I4_1/a CaWO4(001)/F-43m SiC(100) interface, coincidence cell 2 by ML-r2SCAN+rVV10 with HSE06 band edges → valence offset (film less substrate) -3.2 eV
Fm-3m K2Te(111)/P6_3/mmc MoSe2(0001) interface by ML-r2SCAN+rVV10 with HSE06 band edges → valence offset (film less substrate) 0.7 eV
P4mm BaTiO3(100)/F-43m GaP(110) interface by ML-r2SCAN+rVV10 with HSE06 band edges → valence offset (film less substrate) -2.0 eV
P-62m NaO(10-10)/F-43m NbFeSb(100) interface by ML-r2SCAN+rVV10 with HSE06 band edges → valence offset (film less substrate) -1.9 eV
Pca2_1 Bi2MoO6(100)/Amm2 BaTiO3(100) interface by ML-r2SCAN+rVV10 with HSE06 band edges → valence offset (film less substrate) 0.2 eV
Pnma LaYO3(100)/Pmc2_1 InGaN2(010) [wurtzite (10-10)] interface by ML-r2SCAN+rVV10 with HSE06 band edges → valence offset (film less substrate) -1.7 eV
P-43m Cu3NbSe4(110)/P6_3/mmc InGaO3(10-12) interface, coincidence cell 3 by ML-r2SCAN+rVV10 with HSE06 band edges → valence offset (film less substrate) 2.8 eV
Fm-3m K2O(110)/P6_3mc BeO(10-10) interface by ML-r2SCAN+rVV10 with HSE06 band edges → valence offset (film less substrate) 2.2 eV
Fm-3m CaF2(110)/Pm-3m SrTiO3(110) interface, coincidence cell 2 by ML-r2SCAN+rVV10 with HSE06 band edges → valence offset (film less substrate) -3.2 eV
P-3m1 Er2O2Se(0001)/P3_121 Te(10-10) interface by ML-r2SCAN+rVV10 with HSE06 band edges (remark: 4f levels left out) → valence offset (film less substrate) -0.3 eV
Fd-3m Si(110) on I4mm BaSrTi2O6(100) [perovskite (110)] by ML-r2SCAN+rVV10 with HSE06 band edges → valence offset (film less substrate) 3.0 eV
I-42d CuBS2(103) on I-42d CuInSe2(110) by ML-r2SCAN+rVV10 with HSE06 band edges → valence offset (film less substrate) -0.4 eV
R-3m Ba2PCl(0001)/F-43m ScPtSb(110) interface, coincidence cell 2 by ML-r2SCAN+rVV10 with HSE06 band edges → valence offset (film less substrate) -1.0 eV
Pmc2_1 AlGaN2(100) [wurtzite (11-20)]/I-42m Zr3GeO8(101) interface by ML-r2SCAN+rVV10 with HSE06 band edges → valence offset (film less substrate) 1.7 eV
Fm-3m BaS(100) on Immm RbO(011) by ML-r2SCAN+rVV10 with HSE06 band edges → valence offset (film less substrate) -1.6 eV
Pnma MoO3(100)/P3_221 SiO2(10-11) interface, coincidence cell 2 by ML-r2SCAN+rVV10 with HSE06 band edges → valence offset (film less substrate) 0.2 eV